lanthanum aluminum bromide La4Al5Br2 (Cmmm, orthorhombic) by ML-DFT (r2SCAN) -> estimated bandgap 0.00 eV
palladium containing dissolved iridium at 800 kelvin by ML-DFT (r2SCAN) -> Gibbs energy of GB segregation -0.13 eV
germanium-arsenic-tellurium-selenium glass (20 at.% Ge, 24 at.% As, 33 at.% Te and 23 at.% Se) by ML-r2SCAN+rVV10 (remark: a learned potential made the glass) -> formation energy per atom (E_form) 0.00 eV/atom
La12Ti11.7Hf11.7O64.7 glass by ML-DFT (r2SCAN) (remark: a learned potential made the glass) -> static k value 22.9
hafnium-arsenic-tellurium-sulfur glass (51 at.% Hf, 20 at.% As, 18 at.% Te and 11 at.% S) by ML-r2SCAN+rVV10 (remark: a learned potential made the glass) -> density (d) 10.06 g/cm^3
Pr3SiN3Se2 (R-3) by ML-DFT (r2SCAN) -> electronic part of the relative permittivity (εel) 6.77
Ba4LuTiIn2Se5S5 (P-1, triclinic) by ML-r2SCAN and r2SCAN+rVV10 -> electronic part of the relative permittivity (εel) 6.00
cubic KCl(100)/monoclinic Nb2O5(100) by ML-r2SCAN+rVV10 (remark: this method failed a lab check) -> interface separation energy 0.39 J m-2
SnS2 (stannic sulfide) (P63mc, hexagonal), V_Sn by ML-hybrid DFT (HSE06) (remark: further charges may be stable) -> charge-state transition level (+/0) referenced to the VBM 0.91 eV
CdIn4As4S (R3m, rhombohedral) by ML-r2SCAN+rVV10 -> orientation-averaged linear expansion coefficient α(300 K) 4.8 ×10⁻⁶ K⁻¹
ZrGa2Co8SnGe7 (P-1, triclinic) by ML-DFT (r2SCAN) -> G-modulus 87 GPa
lead aluminum sulfide PbAl2S4 (Cmcm, orthorhombic) by ML-DFT (r2SCAN) -> B0 38.0 GPa
Al3GeTe2 (P-3m1, trigonal) by ML-r2SCAN+rVV10 -> B0 31.1 GPa
ZrCr2 on Ga2AsP(110) by ML-r2SCAN with HSE06 band edges (remark: this method failed a lab check) -> electron Schottky barrier 0.88 eV
Hf3GeN (Cmcm, orthorhombic), (021)-oriented surface by ML-DFT (r2SCAN) -> specific surface energy 2.15 J m-2
monolayer PdS2 supported on PtTe2 by ML-r2SCAN+rVV10 -> unrelaxed work of separation W_sep 0.29 J m-2
CsKSiSeS2 (C2/m, monoclinic) by ML-r2SCAN+rVV10 (remark: without LO-TO splitting) -> highest optical phonon frequency at Γ 578 1/cm
BaMg2Bi2 intermetallic (P-3m1, trigonal), Zr_Bi by ML-hybrid DFT (HSE06) (remark: further charges may be stable) -> charge-state transition level (0/-) referenced to the VBM 0.61 eV
lithium chromium sulfide LiCrS2 (I-42d, tetragonal) by ML-HSEsol -> estimated bandgap 2.14 eV
CuHg2GaS4 (I-4), interstitial H by ML-r2SCAN with HSE06 band edges (remark: further charges may be stable) -> charge-state transition level (+/0) referenced to the VBM 0.95 eV
germanium-silicon-tellurium-selenium glass (18 at.% Ge, 8 at.% Si, 34 at.% Te and 40 at.% Se) by ML-hybrid DFT (HSE06) (remark: a learned potential made the glass) -> estimated Eg (without band tails) 1.77 eV
La5Al15Ni2Pd2Pt3 (Immm, orthorhombic) by ML-DFT (r2SCAN) -> B0 101 GPa
Sr6GeO8 (Fm-3m) by ML-r2SCAN0 -> static εr 12.8
Mg3SO6 (Fddd), (111) surface by ML-r2SCAN+rVV10 -> specific surface energy 1.10 J m-2